Surrogate-model predictions for materials that may not exist (not first-principles results)

- Na3BeCd2F9 (P-3m1): ML-DFT (r2SCAN) mh* along c 4.1 m₀